Calculated results with some random noise added

Task: estimate the approximate HSE06 result for the 1NN complex of a vacancy left by a missing Al atom with substitutional Ga on the Al site in θ-Al2O3.
Answer: energy of the -1/-2 transition above the valence band top 1.86 eV

Task: estimate the approximate HSE06 result for the Al_Hf-Mg_Hf pair in baddeleyite-type HfO2.
Answer: Fermi-level-dependent binding energy at mid-gap -0.26 eV

Task: estimate the approximate HSE06 result for the C interstitial directly beside Al at a site normally held by Si in 4H-SiC.
Answer: (+3/+1) level measured from the valence band maximum 0.03 eV